Estimated by a model fitted to DFT

## rutile GeO2 (space group P42/mnm), Ni on Ge's site next to a vacancy of O
ML-predicted HSE06 hybrid DFT results
binding energy of the complex (Ni$_{\mathrm{Ge}}^{-}$ + V$_{\mathrm{O}}^{2+}$ → (Ni$_{\mathrm{Ge}}$–V$_{\mathrm{O}}$)$^{+}$, positive means attraction): 1.69 eV

## α-Al2O3 (space group R-3c), vacancy of Al next to interstitial O
estimated HSE06 hybrid DFT results
binding energy of the complex (V$_{\mathrm{Al}}^{3-}$ + O$_{\mathrm{i}}^{0}$ → (V$_{\mathrm{Al}}$–O$_{\mathrm{i}}$)$^{3-}$, positive means attraction): 0.81 eV

## Si-I, nearest-neighbor Ti$_{\mathrm{Si}}$–Pt$_{\mathrm{Si}}$ pair
surrogate HSE06 hybrid DFT results
binding energy of the complex (Pt$_{\mathrm{Si}}^{+}$ + Ti$_{\mathrm{Si}}^{0}$ → (Pt$_{\mathrm{Si}}$–Ti$_{\mathrm{Si}}$)$^{+}$, positive means attraction): 0.51 eV

## wurtzite ZnO, nearest-neighbor S$_{\mathrm{O}}$–Nb$_{\mathrm{Zn}}$ pair
ML-predicted HSE06 hybrid DFT results
binding energy of the complex (neutral defects, positive means attraction): 0.01 eV

## wurtzite GaN, nearest-neighbor Li$_{\mathrm{i}}$–V$_{\mathrm{N}}$ pair
ML-HSE06 hybrid DFT results
binding energy of the complex (neutral defects, positive means attraction): 1.3 eV

## m-ZrO$_{2}$, nearest-neighbor Y$_{\mathrm{Zr}}$–Be$_{\mathrm{Zr}}$ pair
ML-estimated HSE06 hybrid DFT results
binding energy of the complex (Be$_{\mathrm{Zr}}^{2-}$ + Y$_{\mathrm{Zr}}^{-}$ → (Be$_{\mathrm{Zr}}$–Y$_{\mathrm{Zr}}$)$^{3-}$, positive means attraction): -0.05 eV

## alpha-quartz SiO$_{2}$, nearest-neighbor Li$_{\mathrm{Si}}$–Ge$_{\mathrm{Si}}$ pair
estimated HSE06 hybrid DFT results
binding energy of the complex (Ge$_{\mathrm{Si}}^{0}$ + Li$_{\mathrm{Si}}^{+}$ → (Ge$_{\mathrm{Si}}$–Li$_{\mathrm{Si}}$)$^{+}$, positive means attraction): 0.47 eV

## 4H-SiC (space group P6$_{3}$mc, no. 186), nearest-neighbor O$_{\mathrm{C}}$–Bi$_{\mathrm{C}}$ pair
ML-HSE06 hybrid DFT results
binding energy of the complex (Bi$_{\mathrm{C}}^{+}$ + O$_{\mathrm{C}}^{0}$ → (Bi$_{\mathrm{C}}$–O$_{\mathrm{C}}$)$^{+}$, positive means attraction): 1.6 eV

## β-Ga$_{2}$O$_{3}$ (space group C2/m, no. 12), nearest-neighbor Ga$_{\mathrm{i}}$–Sc$_{\mathrm{Ga}}$ pair
ML-estimated HSE06 hybrid DFT results
binding energy of the complex (neutral defects, positive means attraction): 0.22 eV

## hexagonal La2O3 (space group P-3m1), Be on La's site next to In on La's site
estimated HSE06 hybrid DFT results
binding energy of the complex (neutral defects, positive means attraction): 0.28 eV

## rhombohedral LaAlO$_{3}$, nearest-neighbor N$_{\mathrm{i}}$–Y$_{\mathrm{La}}$ pair
estimated HSE06 hybrid DFT results
binding energy of the complex (E$_{F}$ at midgap, positive means attraction): 0.22 eV

## zinc-blende GaAs, nearest-neighbor N$_{\mathrm{i}}$–In$_{\mathrm{Ga}}$ pair
surrogate HSE06 hybrid DFT results
binding energy of the complex (E$_{F}$ at midgap, positive means attraction): 0.09 eV